Predictions of a model fitted to DFT for real and hypothetical materials:

We ran ML-r2SCAN+U on MgNiF5 [C2/c, monoclinic] and found that its predicted a_V (lowest direct gap) is -1.09 eV.
When CuSiF6 [P-1, triclinic] is calculated with ML-r²SCAN, the predicted a_V (lowest direct gap) is 0.74 eV.
When Al4Cu5AuF30 [R-3, rhombohedral] is calculated with ML-r2SCAN+U, the predicted a_V (lowest direct gap) is -0.92 eV.
We ran ML-r²SCAN on BeMnMo2N4 [P2/c, monoclinic] and found that its predicted a_V (lowest direct gap) is 2.29 eV.
When PbDyCuSe3 [Pnma, orthorhombic] is calculated with ML-r²SCAN (remark: 4f levels left out), the predicted a_V (lowest direct gap) is -0.35 eV.
We ran ML-r²SCAN on CaLa4Na6S10 [P-1] and found that its predicted a_V (lowest direct gap) is 1.45 eV.
We ran ML-r²SCAN on Al2GeO5 [Cmcm] and found that its predicted a_V (lowest direct gap) is -9.30 eV.
We ran ML-r2SCAN+rVV10 on O4H10CuIN2 [C2/m, monoclinic] and found that its predicted a_V (lowest direct gap) is -0.73 eV.